Calculated results with some random noise added

When F migration by the interstitial mechanism in Y2O3 in Ia-3 (bixbyite, charge -1) is calculated with approximate r2SCAN meta-GGA, the barrier to long-range migration in three dimensions is 1.55 eV.